| formula | symmetry | system | theory | remark | result |
|---|---|---|---|---|---|
| In0.4375Al0.5625As0.25Sb0.75/In0.6875Al0.3125As0.6875Sb0.3125 on AlAs(110) | - | - | ML-HSE06 + spin-orbit coupling | - | estimated energy gap of In$_{0.6875}$Al$_{0.3125}$As$_{0.6875}$Sb$_{0.3125}$ 0.557 eV |
| Mg3Al5Fe5Mo2 | P4/nmm | - | ML-r²SCAN | - | absolute value of the spin polarization at E$_F$ 0.4 % |
| Hg$_3$Gd$_2$WO$_9$ | P$\bar{3}$m1, no. 164 | - | ML-r²SCAN | - | effective mass of holes in the c direction 3.8 m_e |
| V$_3$NiRh$_4$ | I4/mmm, no. 139 | - | ML-r²SCAN | - | plasmonic figure of merit −ε′/ε″ at 633 nm 0.13 |
| Cd6RhPt5 | Cmmm | - | ML-r²SCAN | - | Debye-averaged speed of sound 2.14 km/s |
| Li$_2$ZrN$_2$ | P$\bar{3}$m1, no. 164 | - | ML-r²SCAN | - | centre of the most intense infrared absorption band 341 cm^-1 |
| La$_2$Rh$_4$CuAl$_3$ | P$\bar{4}$m2, no. 115 | - | ML-r²SCAN | - | mass density 7.53 g/cm³ |
| MnScV2Se6 | R3 | - | ML-r²SCAN | - | mass density 5.23 g/cm³ |
| Tl(0001) on MgWO4(010) (wolframite structure) | - | - | ML-r2SCAN+rVV10 | this method failed a lab check | effective work of adhesion min(W$_{sep}$, 2γ_metal) 0.396 J m⁻² |
| Li$_8$AsCl$_5$ | C2/m, no. 12 | at a temperature of 300 K | ML-r2SCAN+rVV10 | - | isochoric heat capacity Cv 1.96 MJ/(m³ K) |
| Mg$_5$Ru$_2$C$_3$O$_{15}$ | Pnnm, no. 58 | - | ML-r²SCAN | - | electron mass parallel to the c-axis 10.0 m_e |
| Ho$_5$SnGe$_2$ | I4/mcm, no. 140 | - | ML-r²SCAN | - | Debye temperature 244 K |